Estimated by a model fitted to DFT

{"compound": "4H-SiC", "space_group": "P63mc", "system": "Cu_{i}-N_{C} complex", "method": "estimated hybrid DFT (HSE06)", "binding energy Eb (Fermi level in the middle of the gap, energy cost of separating the pair) [eV]": -0.45}
{"compound": "zinc-blende BAs", "system": "silicon hopping between interstitial positions, charge state +2", "method": "ML-DFT (r2SCAN)", "migration barrier [eV]": 1.49}
{"compound": "diamond-cubic Ge", "space_group": "Fd-3m", "system": "Zn on Ge's site next to Zn on Ge's site", "method": "ML-estimated hybrid DFT (HSE06)", "binding energy Eb (Fermi level at the valence band maximum, energy cost of separating the pair) [eV]": -0.11}
{"compound": "alpha-quartz SiO2", "space_group": "P3221", "system": "Ge on Si's site next to interstitial Cu", "method": "estimated hybrid DFT (HSE06)", "remark": "shallow levels aren't counted", "(+2/+1) defect level above the top of the valence band [eV]": 1.32}
{"compound": "polar orthorhombic HfO2", "system": "nitrogen hopping between interstitial positions, charge state +3", "method": "surrogate DFT (r2SCAN)", "migration barrier [eV]": 1.08}
{"compound": "c-BN", "system": "Co_{i}-O_{N} complex", "method": "estimated hybrid DFT (HSE06)", "binding energy Eb ((O_{N}-Co_{i})^•• formed from O_{N}^• + Co_{i}^•, energy cost of separating the pair) [eV]": -1.2}
{"compound": "CuAu-I ordered In0.5Ga0.5As", "system": "Cr_{i}-F_{As} complex, an ordered alloy", "method": "estimated hybrid DFT (HSE06)", "binding energy Eb ((F_{As}-Cr_{i})^•• formed from F_{As}^• + Cr_{i}^•, energy cost of separating the pair) [eV]": 0.46}
{"compound": "zinc-blende InP", "space_group": "F-43m", "system": "Be_{i}-Li_{In} complex", "method": "ML-hybrid DFT (HSE06)", "binding energy Eb ((Li_{In}-Be_{i})^× formed from Li_{In}′′ + Be_{i}^••, energy cost of separating the pair) [eV]": 2.12}
{"compound": "beta-Si3N4", "system": "C_{i}-Zr_{Si} complex", "method": "ML-predicted hybrid DFT (HSE06)", "remark": "shallow levels aren't counted", "(0/−1) defect level above the top of the valence band [eV]": 3.25}
{"compound": "CaF2", "space_group": "Fm-3m", "system": "I on F's site next to interstitial O", "method": "ML-estimated hybrid DFT (HSE06)", "remark": "shallow levels aren't counted", "(0/−1) defect level above the top of the valence band [eV]": 4.72}
{"compound": "Ga2O3", "space_group": "C2/m", "system": "Ta migration by the interstitial mechanism, β-phase, charge +4", "method": "ML-hybrid DFT (HSE06)", "migration barrier [eV]": 1.47}
{"compound": "theta-Al2O3", "system": "Fe_{i}-La_{Al} complex", "method": "surrogate hybrid DFT (HSE06)", "binding energy Eb ((La_{Al}-Fe_{i})^•• formed from La_{Al}^× + Fe_{i}^••, energy cost of separating the pair) [eV]": 0.35}
{"compound": "A-La2O3", "system": "F_{i}-N_{O} complex", "method": "ML-predicted hybrid DFT (HSE06)", "binding energy Eb ((N_{O}-F_{i})^•••• formed from N_{O}^••••• + F_{i}′, energy cost of separating the pair) [eV]": 1.91}
{"compound": "zinc-blende GaP", "system": "tin hopping between interstitial positions, charge state 0", "method": "ML-predicted hybrid DFT (HSE06)", "migration barrier [eV]": 0.9}
{"compound": "bixbyite Sc2O3", "system": "pair made of an aluminum-for-scandium substitution and a sodium-for-scandium substitution", "method": "ML-estimated hybrid DFT (HSE06)", "remark": "shallow levels aren't counted", "(+1/0) defect level above the top of the valence band [eV]": 0.58}
{"compound": "bulk 2H-WSe2", "system": "lutetium hopping between interstitial positions, charge state +3", "method": "estimated hybrid DFT (HSE06)", "migration barrier [eV]": 1.61}
{"compound": "MgO", "space_group": "Fm-3m", "system": "C on O's site next to P on O's site", "method": "ML-hybrid DFT (HSE06)", "remark": "shallow levels aren't counted", "(+5/+3) defect level above the top of the valence band [eV]": 1.08}
{"compound": "HfZrO4", "space_group": "Pc", "system": "Y on Hf's site next to Zn on Zr's site, an ordered alloy", "method": "ML-hybrid DFT (HSE06)", "binding energy Eb ((Y_{Hf}-Zn_{Zr})^× formed from Y_{Hf}^× + Zn_{Zr}^×, energy cost of separating the pair) [eV]": 0.94}
{"compound": "m-ZrO2", "system": "Ta_{Zr}-Ba_{Zr} complex", "method": "ML-hybrid DFT (HSE06)", "binding energy Eb ((Ba_{Zr}-Ta_{Zr})^•• formed from Ba_{Zr}^• + Ta_{Zr}^•, energy cost of separating the pair) [eV]": 0.07}
{"compound": "zinc-blende ZnS", "space_group": "F-43m", "system": "Mg_{Zn}-Hf_{Zn} complex", "method": "estimated hybrid DFT (HSE06)", "remark": "shallow levels aren't counted", "(+1/0) defect level above the top of the valence band [eV]": 2.58}
{"compound": "wurtzite GaN", "space_group": "P63mc", "system": "W_{Ga}-As_{N} complex", "method": "ML-estimated hybrid DFT (HSE06)", "remark": "shallow levels aren't counted", "(+3/+2) defect level above the top of the valence band [eV]": 1.15}
{"compound": "zinc-blende GaSb", "space_group": "F-43m", "system": "Li on Ga's site next to Mg on Ga's site", "method": "surrogate hybrid DFT (HSE06)", "binding energy Eb ((Li_{Ga}-Mg_{Ga})′′ formed from Li_{Ga}′′ + Mg_{Ga}′ + h⁺, energy cost of separating the pair) [eV]": -0.17}
{"compound": "cubic C", "space_group": "Fd-3m", "system": "O_{i}-Be_{C} complex", "method": "ML-hybrid DFT (HSE06)", "binding energy Eb ((Be_{C}-O_{i})^• formed from Be_{C}^• + O_{i}^×, energy cost of separating the pair) [eV]": 4.58}
{"compound": "diamond cubic Si", "space_group": "Fd-3m", "system": "complex of the vanadium interstitial and substitutional bismuth", "method": "estimated hybrid DFT (HSE06)", "remark": "shallow levels aren't counted", "(+1/0) defect level above the top of the valence band [eV]": 0.81}